At the ML-r²SCAN+U+rVV10 shifted to the HSE06 gap level, Rb₃Na₃MgBr₈ (R3̄m) shows an ordinary index n_o at 589 nm (E ⊥ c) of 1.66. At the ML-r²SCAN shifted to the HSE06 gap + spin-orbit coupling level, Tl₃Ca₂I₂Cl₅ (I4/mmm) shows an ordinary index n_o at 589 nm (E ⊥ c) of 2.05. According to ML-r²SCAN+U shifted to the HSE06 gap, MgNiF6 (R-3m) has an ordinary index n_o at 589 nm (E ⊥ c) of 1.77. At the ML-r²SCAN shifted to the HSE06 gap level, Be₃AlSbO₇ (I4mm) shows an ordinary index n_o at 589 nm (E ⊥ c) of 1.78. According to ML-r²SCAN+U shifted to the HSE06 gap, Bi₃(BO₃)₂Cl₃ (P6₃/m) has an ordinary index n_o at 589 nm (E ⊥ c) of 2.19. At the ML-r²SCAN+U shifted to the HSE06 gap level, 21R hexagonal perovskite Ba₇Ca₂Mn₅O₂₀ shows an ordinary index n_o at 589 nm (E ⊥ c) of 2.15. At the ML-r²SCAN+U+rVV10 shifted to the HSE06 gap level, CsTlMnI₆ (P312) shows an ordinary index n_o at 589 nm (E ⊥ c) of 2.27. According to ML-r²SCAN+U shifted to the HSE06 gap, NbCoF6 (R-3) has an ordinary index n_o at 589 nm (E ⊥ c) of 1.59. According to ML-r²SCAN shifted to the HSE06 gap, ClScGa₂O₈ (I4̄m2) has an ordinary index n_o at 589 nm (E ⊥ c) of 1.91. According to ML-r²SCAN shifted to the HSE06 gap, BaZnO2 (R-3m) has an ordinary index n_o at 589 nm (E ⊥ c) of 1.73. According to ML-r²SCAN shifted to the HSE06 gap, KH₄Cl₅ (I4₁/a) has an ordinary index n_o at 589 nm (E ⊥ c) of 1.60. According to ML-r²SCAN shifted to the HSE06 gap, Rb₃(B₁₂H₁₂)Cl (R3̄m) has an ordinary index n_o at 589 nm (E ⊥ c) of 1.74.